Estimated by a model fitted to DFT

2H-AlN, nearest-neighbor pair of Fe substituting for Al and As at a N site
functional: ML-HSE06
remark: shallow levels aren't counted
transition level for +2/+1 relative to the VBM: 0.68 eV

α-quartz SiO2, 1NN complex of the Ga-on-Si substitution with Y substituting for Si
functional: ML-estimated HSE06
remark: shallow levels aren't counted
transition level for 0/-1 relative to the VBM: 1.96 eV

4H-SiC (space group P63mc), one Pd atom in place of a host C atom paired with substitutional Ga on the Si site at nearest-neighbour distance
functional: estimated HSE06
remark: shallow levels aren't counted
ε(+1/0) above the valence band maximum: 1.07 eV

polar orthorhombic HfO2, complex of W on the Hf sublattice and the Sr_Hf substitutional defect at nearest-neighbour separation
functional: estimated HSE06
remark: shallow levels aren't counted
transition level above valence band (+2/0): 0.87 eV

zinc-blende GaAs, Cl replacing an As atom next to Cl in place of one As atom
functional: ML-predicted HSE06
remark: shallow levels aren't counted
thermodynamic charge transition level (+4/+2) from the valence band: 0.18 eV

monoclinic ZrO2, Sr on the Zr site next to a Zr atom at an interstitial site
functional: ML-HSE06
remark: shallow levels aren't counted
thermodynamic charge transition level (+1/0) from the valence band: 3.82 eV

α-Al2O3, Sn occupying one Al site and a single Te atom replacing O on neighbouring sites
functional: ML-HSE06
remark: shallow levels aren't counted
+1/-1 level relative to the VBM: 5.69 eV

hexagonal La2O3, nearest-neighbor pair of a Co_i interstitial and S substituting for O
functional: ML-HSE06
remark: shallow levels aren't counted
thermodynamic charge transition level (+2/+1) from the valence band: 2.47 eV

silicon, S on Si's site next to interstitial Ni
functional: surrogate HSE06
remark: shallow levels aren't counted
+2/+1 level relative to the VBM: 0.39 eV

HfZrO4 (space group Pc), one Ti atom in place of a host Hf atom as a nearest neighbour of one Sb atom in place of a host Zr atom, an ordered alloy
functional: ML-HSE06
remark: shallow levels aren't counted
0/-2 level relative to the VBM: 4.04 eV

rutile SnO2 (space group P42/mnm), Al_Sn substitution next to substitutional Be on the Sn sublattice
functional: surrogate HSE06
remark: shallow levels aren't counted
+2/+1 level relative to the VBM: 0 eV

MgO (space group Fm-3m), nearest-neighbor pair of a F interstitial and an Y_Mg substitution
functional: surrogate HSE06
remark: shallow levels aren't counted
+2/+1 level, VBM-referenced: 0.15 eV